film of LaZn on HfSiO4; ML-r2SCAN (remark: a learned potential made the glass; this method failed a lab check); effective metal work function 3.7 eV
BO2 (space group Fm-3m), (110) surface; ML-r2SCAN; E_vac − E_VBM 8.3 eV
non-crystalline Zr29.3Y9.8O36.6N24.4; ML-r²SCAN+rVV10 (remark: a learned potential made the glass); energy of formation ΔE_f -2.9 eV per atom
Nd3O16Pa4Pm (space group No. 115); ML-r2SCAN (remark: without LO-TO splitting); highest-frequency Γ mode without LO–TO splitting 641 cm⁻¹
Ni17O24 (space group No. 10); ML-r²SCAN+U; shear modulus 76 GPa
hexagonal Zr5Al3C(0001)/tetragonal LaCuOS(001); ML-r²SCAN+rVV10 with HSE06 band edges (remark: this method failed a lab check); Schottky barrier Φ_n 1.4 eV
Ba4Ge3O12Th(210) slab (space group No. 128); ML-r2SCAN; γ_surf 1.0 J/m2
KFe2Se3 (space group Cmcm), K migration by the vacancy mechanism, charge: 1, path: the easiest; ML-HSE06 on a learned potential's paths; migration energy barrier 0.5 eV